Estimated by a model fitted to DFT

* aluminum oxide (Al2O3) in C2/m, Ta interstitial migration, θ-phase, singly positive: ML-predicted DFT (r2SCAN) migration barrier 0.96 eV